Learned estimates of DFT results for materials that may not exist

Q: What does ML-r2SCAN give for La₅Rh₂ in C2/c?
A: The ħω_p is 1.9 eV.

Task: estimate the ML-r2SCAN result for Ti₁₂Zn₃FeSb₂Pd in P3m1.
Answer: ħω_p 1.6 eV

Task: estimate the ML-r2SCAN result for Zr₁₀Sn₄N₃ in I4/mmm.
Answer: ħω_p 2.9 eV

Q: What does ML-r2SCAN give for BaLaIn₁₀Cu₂Pt₂ in R3m?
A: The ħω_p is 3.8 eV.

Task: estimate the ML-r2SCAN result for Ti₂ZnGa₃ in Cmmm.
Answer: ħω_p 4.4 eV

Task: estimate the ML-r2SCAN+rVV10 result for Ni₂IrSe₆ in C2/m.
Answer: ħω_p 2.6 eV

Task: estimate the ML-r2SCAN result for Y₄In₂Ga in Immm.
Answer: ħω_p 2.2 eV

Q: What does ML-r2SCAN give for Pd₇AuTe₂ in Cm?
A: The ħω_p is 3.6 eV.